Estimates for ideal, clean interfaces

P6_222 NbGe2(0001)/Im-3m Li(110) interface
functional: ML-estimated r2SCAN+rVV10
W_sep: 1.9 J/m^2

P6_3/mmc Zr(0001)/P4_2/mnm ZnF2(101) interface
functional: ML-estimated r2SCAN+rVV10
remark: this method failed a lab check: work of separation
W_sep: 2.9 J/m^2

Al(111) coating on ReO3(110)
functional: ML-estimated r2SCAN+rVV10
remark: this method has passed no lab check, and failed one on pairs that react
W_sep: 2.1 J/m^2

I4/mmm In(101) on I4/m CsAgO(100)
functional: ML-estimated r2SCAN+rVV10
remark: this method failed a lab check: work of separation
W_sep: 0.5 J/m^2

I-42d CuGaS2(110)/R3m KNO3(11-20) interface
functional: ML-estimated r2SCAN+rVV10
W_sep: 0.4 J/m^2

Pbcn FeAl3Si2(001)/P6_3/mmc Tm(0001) interface
functional: ML-estimated r2SCAN+rVV10
W_sep: 3.3 J/m^2

Pmmn Cu3Al(100) on P63/mmc Hf2S(0001)
functional: ML-estimated r2SCAN+rVV10
W_sep: 3.7 J/m^2

Im-3m Ir3Ge7(110) on I-43m Pd16S7(110)
functional: ML-estimated r2SCAN+rVV10
W_sep: 2.9 J/m^2

Fm-3m ScB12(111)/Fm-3m NaI(110) interface
functional: ML-estimated r2SCAN+rVV10
remark: this method failed a lab check: work of separation
W_sep: 0.4 J/m^2

Fd-3m C(100)/Pnma SrSnO3(010) interface
functional: ML-estimated r2SCAN+rVV10
W_sep: 3.7 J/m^2

I4/mmm OsAl2(001) on P42/mnm MgH2(100)
functional: ML-estimated r2SCAN+rVV10
W_sep: 1.3 J/m^2

P6/mmm SrPd5(11-21)/Pm-3m LuMg(111) interface
functional: ML-estimated r2SCAN+rVV10
W_sep: 3.9 J/m^2

P6_3/mmc Ti2InN(0001)/Pn-3m Cu2O(111) interface
functional: ML-estimated r2SCAN+rVV10
remark: this method failed a lab check: work of separation
W_sep: 4.8 J/m^2

Pnma Ca3AsN(100)/P4/nmm BaHBr(001) interface
functional: ML-estimated r2SCAN+rVV10
W_sep: 0.3 J/m^2

Fm-3m CaO(100)/P-3m1 Pr2O2S(0001) interface
functional: ML-estimated r2SCAN+rVV10
W_sep: 0.8 J/m^2

Cmcm TiSi2(010)/Fm-3m LuS(100) interface
functional: ML-estimated r2SCAN+rVV10
W_sep: 2.1 J/m^2